# Estimates from a network trained on simulations for possibly hypothetical materials (not calculations)

orthorhombic InSSc [#31] was studied in ML-r2SCAN meta-GGA, where its longitudinal sound speed equals 4.46 km/s.
Within ML-r2SCAN meta-GGA, cubic CSn2Zr6 [#225] is found to have a longitudinal sound speed of 4.84 km/s.
InNiBSe2O2 [I41/amd] was studied in ML-r2SCAN+U, where its longitudinal sound speed equals 4.84 km/s.
hexagonal GeNa2Zn [#194] was studied in ML-r2SCAN meta-GGA, where its longitudinal sound speed equals 4.33 km/s.